# Output of a DFT surrogate for known or invented materials (not first-principles results)

Q: What does ML-r2SCAN give for monoclinic BaSr2V2O6(SeO3) (space group P2_1)?
A: The volume per atom is 16 Å^3/atom.

Q: What does ML-HSE06 give for orthorhombic Y2BiIrO8 (space group Cmmm)?
A: The volume per atom is 14 Å^3/atom.

Q: What does ML-r2SCAN give for trigonal Nb5Zn3Cr8In3Ga3Mo2 (space group P3m1)?
A: The volume per atom is 16 Å^3/atom.

Q: What does ML-r2SCAN give for orthorhombic Ta5Ti2N8 (space group Cmmm)?
A: The volume per atom is 11 Å^3/atom.

Task: estimate the ML-r2SCAN result for orthorhombic Ni2AgSi (space group Pnma).
Answer: volume per atom 13 Å^3/atom

Task: estimate the ML-r2SCAN+rVV10 result for CHf4N3 (space group Cmmm).
Answer: volume per atom 12 Å^3/atom

Q: What does ML-r2SCAN give for tetragonal La6Cu3B6Ru2Rh6 (space group P4/mmm)?
A: The volume per atom is 17 Å^3/atom.

Task: estimate the ML-r2SCAN result for Ca2P3I (space group C2/c).
Answer: volume per atom 26 Å^3/atom

Q: What does ML-r2SCAN give for triclinic La7Nb3O18 (space group P1)?
A: The volume per atom is 15 Å^3/atom.

Q: What does ML-r2SCAN give for hexagonal Hf6Ag5 (space group P6_3/mcm)?
A: The volume per atom is 20 Å^3/atom.

Task: estimate the ML-r2SCAN result for tetragonal Nb2Au2Zn (space group I4/mmm).
Answer: volume per atom 17 Å^3/atom

Q: What does ML-r2SCAN+rVV10 give for rhombohedral CsHf2Te3Se (space group R-3m)?
A: The volume per atom is 34 Å^3/atom.

Q: What does ML-r2SCAN give for monoclinic Ti6CuPd17Pb9 (space group P2_1/m)?
A: The volume per atom is 18 Å^3/atom.

Q: What does ML-r2SCAN give for triclinic HoAlFeH6 (space group P1)?
A: The volume per atom is 8.4 Å^3/atom.

Q: What does ML-r2SCAN give for Hf9Mn4Fe2Rh3 (space group P4/mmm)?
A: The volume per atom is 16 Å^3/atom.

Q: What does ML-r2SCAN give for orthorhombic TaWNi6 (space group Pmm2)?
A: The volume per atom is 12 Å^3/atom.

Q: What does ML-r2SCAN+rVV10 give for orthorhombic AgAlSnS4 (space group Imma)?
A: The volume per atom is 21 Å^3/atom.

Q: What does ML-r2SCAN+U give for orthorhombic ZrSn3Ir3PtN8 (space group Amm2)?
A: The volume per atom is 13 Å^3/atom.

Q: What does ML-r2SCAN+rVV10 give for RbScTe2 (space group C2/m)?
A: The volume per atom is 35 Å^3/atom.

Task: estimate the ML-r2SCAN result for monoclinic Cs6Y2Mg2Sn3B4O20 (space group C2/c).
Answer: volume per atom 15 Å^3/atom

Q: What does ML-r2SCAN give for orthorhombic Os3BiO8 (space group Pmmn)?
A: The volume per atom is 12 Å^3/atom.

Q: What does ML-r2SCAN give for tetragonal Sc2Cu2Bi (space group P4/mbm)?
A: The volume per atom is 19 Å^3/atom.

Task: estimate the ML-r2SCAN+rVV10 result for Ga8H16Cl2O4Th (space group P-1).
Answer: volume per atom 14 Å^3/atom

Task: estimate the ML-r2SCAN result for tetragonal YAl3Cu (space group P4/mmm).
Answer: volume per atom 18 Å^3/atom

Q: What does ML-r2SCAN+rVV10 give for rhombohedral Ba2Hf7O16 (space group R-3)?
A: The volume per atom is 13 Å^3/atom.

Q: What does ML-r2SCAN give for tetragonal SrYMg2Au4 (space group P4/mmm)?
A: The volume per atom is 22 Å^3/atom.

Task: estimate the ML-r2SCAN result for orthorhombic Sc5ZrCo6 (space group Cmmm).
Answer: volume per atom 16 Å^3/atom

Q: What does ML-r2SCAN+U give for Sr39AcCu15CdO64 (space group P1)?
A: The volume per atom is 15 Å^3/atom.

Q: What does ML-r2SCAN+U give for orthorhombic Be2NiAl2GeO8 (space group Pmc2_1)?
A: The volume per atom is 8.6 Å^3/atom.

Task: estimate the ML-PBEsol result for orthorhombic Sr3NbZn4CoGe2 (space group Pmm2).
Answer: volume per atom 22 Å^3/atom

Task: estimate the ML-r2SCAN result for cubic TiNbMn4 (space group F-43m).
Answer: volume per atom 14 Å^3/atom

Task: estimate the ML-r2SCAN result for monoclinic Ga4AuO4(PO4)3 (space group P2_1).
Answer: volume per atom 13 Å^3/atom